# Surrogate-model predictions for known or invented materials (not first-principles results)

[ML-r2SCAN+rVV10] Pa-3 RuS2(100)/Pbam Bi2Al4O9(010) junction (remark: this method failed a lab check): work of separation = 0.37 J/m²
[ML-r²SCAN] orthorhombic Mg17Ti12Ga15Ge16N15 [Amm2, no. 38]: heat of formation = -0.76 eV/atom
[ML-r²SCAN] rhombohedral Ga4B6O15 [R3, no. 146], neutral missing O atom, O-rich: formation energy = 5.42 eV
[ML-r²SCAN] rhombohedral TiSnGe2Se6 [R3, no. 146]: predicted VBM–CBM gap = 0.62 eV
[ML-r2SCAN+rVV10 with HSE06 band edges] R-3m B(10-11)/Ibam Ba2ZnAs2(110) interface: valence band lineup (B measured from Ba2ZnAs2) = 0.07 eV
[ML-r2SCAN with HSE06's shift] amorphous La57Hf25Mg18 oxide (remark: a learned potential made the glass; this method failed a lab check): predicted band gap energy by the Tauc method = 5.27 eV
[ML-r²SCAN] HfO2 with a crystalline Hf3AlC4 overlayer (remark: a learned potential made the glass): work per unit area to separate the interface without relaxation = 3.23 J/m²
[ML-r²SCAN] orthorhombic Mg3SeS2 [Cmc21, no. 36], temperature: 300: average LTC at room temperature excluding isotope scattering, from r2SCAN Boltzmann transport calculations = 13.8 W m⁻¹ K⁻¹
[ML-r2SCAN with HSE06 band edges] interface between HfMo2 and GaN(0001) (remark: this method failed a lab check): n-type Schottky barrier height = 0.84 eV
[ML-DD-RSH-CAM] monoclinic Li6AlP3O9F6 [P21, no. 4], missing O atom (remark: further charges may be stable): E(+/0) - E_VBM = 4.96 eV
[ML-r2SCAN with HSE06 band edges] interface between GdB6 and AlN(000-1) (remark: this method failed a lab check; 4f levels left out): n-type Schottky barrier height = 2.56 eV
[an ML model of a dielectric-dependent hybrid + spin-orbit coupling] junction between NaTaO3 and KTaO3, coherently strained to (001)-oriented LSAT (remark: this method failed a lab check): conduction band lineup (KTaO3 measured from NaTaO3) = -0.51 eV
[ML-r²SCAN] amorphous (TiO2)0.71(Al2O3)0.183(ZrO2)0.107 (remark: a learned potential made the glass): static dielectric constant ε_0 = 21.7
[ML-r²SCAN] trigonal thorium indium nitride Th6In2N [P-3m1, no. 164], neutral missing N atom, N-rich: formation energy = 3.79 eV
[ML-r²SCAN] monoclinic ordered Cs0.5K0.5Cr3S5 [P21/c, no. 14]: optical dielectric constant calculated with r2SCAN = 7.51
[ML-r2SCAN+U] rhombohedral manganese tungsten oxide Mn3WO6 [R3, no. 146]: heat of formation = -2.13 eV/atom
[ML-r²SCAN] ZrO2 with an InTc overlayer, with 4.5 O/nm² at the interface (remark: a learned potential made the glass; this method failed a lab check): EWF = 4.55 eV
[ML-r²SCAN] hexagonal Zr3MnZn15BiOs4 [P-6m2, no. 187], (10-11) surface plane: γ_surf = 1.40 J/m²
[ML-r2SCAN+rVV10 with HSE06 band edges] Im-3m Nb(110) on P4/nmm BaHfN2(001) (remark: this method failed a lab check): n-type Schottky barrier height = 0.32 eV
[ML-r²SCAN] Sc2Ni2Ga [Immm]: plasma frequency ω_p = 4.10 eV
[ML-r2SCAN+rVV10] triclinic strontium magnesium tin telluride Sr3Mg2SnTe6 [P1, no. 1], (1 1 -3) surface plane: γ_surf = 0.44 J/m²
[ML-r2SCAN+rVV10] Pa-3 PtAs2(100)/R-3m RbNdS2(10-14) junction, coincidence cell 2 (remark: this method failed a lab check): work of separation = 0.63 J/m²
[ML-HSE06] orthorhombic rubidium calcium thorium arsenide Rb4Ca2ThAs4 [Immm, no. 71]: predicted VBM–CBM gap = 1.56 eV
[ML-r2SCAN+rVV10] Ni(001)–TaN-terminated ε-Fe2N-structured Ta2N(11−21) interface (remark: this method failed a lab check): work of separation = 4.56 J/m²